ML estimates:

With ML-r2SCAN with HSE06 band edges, we obtain for RhAs on top of 3C-SiC(100) (remark: this method failed a lab check) a hole barrier of 1.58 eV.
Calculations on Ta3Sb on GaN(0001) with ML-r2SCAN with HSE06 band edges (remark: this method failed a lab check) yield a hole barrier of 2.59 eV.
With ML-r2SCAN with HSE06 band edges, we obtain for CuGa2 on top of diamond(111) (remark: this method failed a lab check) a hole barrier of 0.95 eV.
Calculations on BePd on top of AlN(0001) with ML-r2SCAN with HSE06 band edges (remark: this method failed a lab check) yield a hole barrier of 2.72 eV.